Learned estimates of DFT results for known or invented materials:

According to ML-r²SCAN with HSE06 band edges, Zr3Ga2/diamond(111) (remark: this method failed a lab check) has an n-type SBH of 4.01 eV.

At the ML-r²SCAN with HSE06 band edges level, La2Ni3/Ga2AsSb(110) (remark: this method failed a lab check) shows an n-type SBH of 0.11 eV.

At the ML-r²SCAN with HSE06 band edges level, Ta2B/β-Ga2O3(-201) (remark: this method failed a lab check) shows an n-type SBH of -0.18 eV.

At the ML-r²SCAN with HSE06 band edges level, HfMo2/Ge(110) (remark: this method failed a lab check) shows an n-type SBH of 0.49 eV.

At the ML-r²SCAN with HSE06 band edges level, BePd/Si(001) (remark: this method failed a lab check) shows an n-type SBH of 0.59 eV.

At the ML-r²SCAN with HSE06 band edges level, Ca5Sb3/diamond(111) (remark: this method failed a lab check) shows an n-type SBH of 3.93 eV.

According to ML-r²SCAN with HSE06 band edges, RhAs/InAs(001) (remark: this method failed a lab check) has an n-type SBH of -0.31 eV.

At the ML-r²SCAN with HSE06 band edges level, LaSn3 on CdSe(10-10) (remark: this method failed a lab check) shows an n-type SBH of -0.37 eV.

According to ML-r²SCAN with HSE06 band edges, ZrC/SiGe(001) (remark: this method failed a lab check) has an n-type SBH of 0.53 eV.

At the ML-r²SCAN with HSE06 band edges level, AuIn2 on AlGaN2(0001) (remark: this method failed a lab check) shows an n-type SBH of 1.41 eV.

At the ML-r²SCAN with HSE06 band edges level, TiCr2/H-terminated diamond(111) (remark: this method failed a lab check) shows an n-type SBH of 4.24 eV.

At the ML-r²SCAN with HSE06 band edges level, Hf5Si3/Si(111), with segregated Sn (remark: this method failed a lab check) shows an n-type SBH of 0.43 eV.